Q: What does ML-r2SCAN meta-GGA give for Ta<sub>3</sub>Nb<sub>2</sub>Ge<sub>3</sub> [Fmm2]?
A: The DOS at the Fermi level is 0.431 per eV per atom.

Task: estimate the ML-r2SCAN meta-GGA result for La<sub>2</sub>Fe<sub>5</sub>Ge<sub>4</sub> [Fmmm].
Answer: DOS at the Fermi level 0.390 per eV per atom

Task: estimate the ML-r2SCAN meta-GGA result for ScTiSnN [P6<sub>3</sub>mc].
Answer: DOS at the Fermi level 0.481 per eV per atom

Task: estimate the ML-r2SCAN meta-GGA result for Sr<sub>2</sub>Cu<sub>3</sub>Al [Fmmm].
Answer: DOS at the Fermi level 0.604 per eV per atom

Task: estimate the ML-r2SCAN meta-GGA result for RhPtSi [P4/nmm].
Answer: DOS at the Fermi level 0.467 per eV per atom

Q: What does ML-r2SCAN meta-GGA give for Mg3Ni2PdGa3 [P-62m]?
A: The DOS at the Fermi level is 0.349 per eV per atom.

Q: What does ML-r2SCAN meta-GGA give for EuNiMg [Pnma]?
A: The DOS at the Fermi level is 0.71 per eV per atom.

Q: What does ML-r2SCAN meta-GGA give for Ga2SiSn2Ge [P1]?
A: The DOS at the Fermi level is 0.0189 per eV per atom.

Q: What does ML-r2SCAN+rVV10 give for La<sub>6</sub>Ba<sub>3</sub>Se<sub>2</sub>S [C2/m]?
A: The DOS at the Fermi level is 0.76 per eV per atom.

Q: What does ML-r2SCAN meta-GGA give for Ti<sub>2</sub>Cr<sub>2</sub>Co<sub>6</sub>Cu<sub>3</sub>Ag<sub>3</sub> [Amm2]?
A: The DOS at the Fermi level is 0.514 per eV per atom.

Task: estimate the ML-r2SCAN+rVV10 result for NiPt<sub>3</sub>Se<sub>8</sub> [R-3m].
Answer: DOS at the Fermi level 0.121 per eV per atom

Q: What does ML-r2SCAN meta-GGA give for IrO<sub>3</sub> [R-3c]?
A: The DOS at the Fermi level is 0.472 per eV per atom.